Estimated by a model fitted to DFT

surrogate r2SCAN+rVV10 predicts that YRh2(100) [Fd-3m] on MgAu(100) [Pm-3m] has a work of separation of 2.7 J/m².
surrogate r2SCAN+rVV10 predicts that P4/mmm FeNi(101) on R-3m ScAlCO(10-11) (remark: this method failed a lab check: work of separation) has a work of separation of 2.1 J/m².
surrogate r2SCAN+rVV10 predicts that diiridium phosphide (100) [Fm-3m] on antimony trisulfide (100) [Pnma] (remark: this method failed a lab check: work of separation) has a work of separation of 2.3 J/m².
surrogate r2SCAN+rVV10 predicts that LaNi2(110) [Fd-3m] on Ta3Al2C(110) [P4132] has a work of separation of 3.8 J/m².
surrogate r2SCAN+rVV10 gives Ti3Ge(110) [I-4] on NdMg2(110) [Fd-3m] a work of separation of 2.3 J/m².
surrogate r2SCAN+rVV10 gives LaMg3(100) [Fm-3m] on LaCd(100) [Pm-3m] a work of separation of 1.6 J/m².
surrogate r2SCAN+rVV10 predicts that LaGa2(10-11) [P6/mmm] on cadmium cyanamide (01-12) [R-3m] (remark: this method failed a lab check: work of separation) has a work of separation of 1.2 J/m².
surrogate r2SCAN+rVV10 predicts that arsenic(0001) [R-3m] on Hf3Ge2(110) [P4/mbm] has a work of separation of 2.2 J/m².
surrogate r2SCAN+rVV10 gives lanthanum aluminate (10-14) [R-3c] on platinum dioxide (100) [Pnnm] a work of separation of 3 J/m².
surrogate r2SCAN+rVV10 gives TmTl(111) [Pm-3m] on CaNb2O4(010) [Pbcm] (remark: this method failed a lab check: work of separation) a work of separation of 1.7 J/m².
surrogate r2SCAN+rVV10 predicts that Zr5Te4(110) [I4/m] on RbDyO2(0001) [R-3m] (remark: this method failed a lab check: work of separation) has a work of separation of 0.2 J/m².
surrogate r2SCAN+rVV10 gives NdMg2(111) [Fd-3m] on zinc metasilicate (100) [C2/c] (remark: this method failed a lab check: work of separation) a work of separation of 2.5 J/m².
surrogate r2SCAN+rVV10 predicts that tantalum arsenide (001) [I41md] on titanium digermanide (111) [Fddd] has a work of separation of 3.3 J/m².
surrogate r2SCAN+rVV10 predicts that Cu3Sn(100) [Pmmn] on cobalt aluminide (111) [Pm-3m] has a work of separation of 3.4 J/m².
surrogate r2SCAN+rVV10 gives I4/mcm SrS2(112) on P4/nmm SrHCl(001) a work of separation of 0.3 J/m².
surrogate r2SCAN+rVV10 predicts that Ba2Nb5O9(001) [P4/mmm] on silicon diselenide (110) [Ibam] (remark: this method failed a lab check: work of separation) has a work of separation of 0.7 J/m².